Neural-network predictions for real and hypothetical materials (not first-principles results)

crystal, symmetry, case, method, defect formation energy E_form of a closely spaced antisite pair [eV]
TiGaGe, P63/mmc, "Ga and Ge on each other's sites, charge: 0", ML-DFT (r2SCAN), 0.07
Sr2PuAgTe2F19, P212121, "Ag and Pu on each other's sites, charge: 0", ML-r²SCAN+rVV10, 1.37
ScPt2Ge, Cmcm, "Pt and Sc on each other's sites, charge: 0", ML-DFT (r2SCAN), 2.88
HgCd2ZnSb4, Pc, "Cd/Zn site exchange, charge: 0", ML-DFT (r2SCAN), 0.04
aeschynite-type calcium metaniobate, -, "Ca/Nb site exchange, charge: 0", ML-DFT (r2SCAN), 3.20
Ga3AlO6, Pna21, "Al/Ga site exchange, charge: 0", ML-DFT (r2SCAN), -0.04
RbLi2AsSe4, I-42m, "Se/As site exchange, charge: 0", ML-DFT (r2SCAN), 2.99
Tm2Sc4Cu2O11, Pna21, "Cu and Tm on each other's sites, charge: 0", ML-DFT (r2SCAN), 1.57